Machine-learning estimates, not calculations

| Crystal | Functional | Remark | Ideal work of separation [J m-2] |
|---|---|---|---|
| HfSi2 (010)/Sc2C (01-11) | estimated r²SCAN+rVV10 | - | 2.78 |
| P63/mmc Re(0001) on P42/mnm MoO2(100) | estimated r²SCAN+rVV10 | - | 3.26 |
| Ga (111)/Na3PaF8 (110) | estimated r²SCAN+rVV10 | this method failed a lab check: work of separation | 0.4 |
| Zr (0001)/calcite-structured MgCO3 (10−14) interface | estimated r²SCAN+rVV10 | this method failed a lab check: a work of adhesion's change between two substrates | 0.91 |